Task: estimate the ML model of the study of adsorption in HSE06 (starting from r2SCAN's structures) result for Al2Mo3N6(11-23) surface in P63/mcm.
Answer: adsorption energy of H by HSE06 -1.2 eV

Task: estimate the ML-r2SCAN+rVV10 result for the Au(111)/Hf-terminated SrHfO3(010) interface (remark: this method failed a lab check).
Answer: work of separation 1.0 J/m²

Task: estimate the ML-r2SCAN+rVV10 result for non-crystalline Bi15.3In14.6Sn8.4O61.7 (remark: a learned potential made the glass).
Answer: density 7.5 g/cm³

Q: What does ML-r2SCAN+U+rVV10 give for V2O5 in C2/m?
A: The bulk modulus is 63 GPa.

Q: What does ML-RPBE give for Nd5TiN6(1 0 -1) surface in C2/m?
A: The adsorption energy of H by RPBE is -0.4 eV.

Q: What does ML-r2SCAN with HSE06's shift give for amorphous W83Lu12Sr5 oxide (remark: a learned potential made the glass; this method failed a lab check)?
A: The estimated Tauc gap is 4.2 eV.

Task: estimate the ML-r2SCAN+rVV10 result for Ca2ZnHBr2F3 in C2/c.
Answer: hole mass 3.0 m_e

Task: estimate the ML-r2SCAN result for Ca2Ta4C5 in P-3m1.
Answer: bulk modulus 151 GPa

Task: estimate the ML model of a dielectric-dependent hybrid+SOC result for the interface of β-In0.25Ga1.75O3 with β-AlIn0.25Ga0.75O3, pseudomorphic on β-Al0.5Ga1.5O3(001) (remark: this method failed a lab check).
Answer: hole barrier from the first layer into the second 0.2 eV

Q: What does ML-r2SCAN give for sulfur in aluminum at 750 K?
A: The free energy of segregation to grain boundaries is -1.0 eV.

Task: estimate the ML-r2SCAN and r2SCAN+rVV10 result for RbSmO2 in R32.
Answer: electronic permittivity 3.5

Task: estimate the ML-r2SCAN+rVV10 with HSE06 band edges result for Te(O) in TiNiO3 in P21/m (remark: further charges may be stable).
Answer: transition level above valence band (0/-1) 3.1 eV